Estimates from a network trained on simulations for real and hypothetical materials

Ge₁₀As₃Se₁₃S₇₄ glass by ML-r²SCAN+D3 (remark: a learned potential made the glass) => predicted band gap Eg excluding band-tail states 2.26 eV